Q: What does ML-r2SCAN give for the Ti-Rh-Pd compound Ti6RhPd [Cmmm]?
A: The electron-phonon resistivity at 300 K is 43.0 μΩ cm.

Q: What does ML-r2SCAN and r2SCAN+rVV10 give for NiMoTeO6 [P21212]?
A: The εs is 14.3.

Q: What does ML-r2SCAN+rVV10 give for a (1-10) slab of Mg2Be6Te3Se5 [P1]?
A: The surface energy is 0.56 J/m2.

Q: What does ML-HSE06 give for the rubidium lithium hafnium sulfide Rb2Li2HfS4 [P4_2/mcm]?
A: The predicted band gap Eg is 4.04 eV.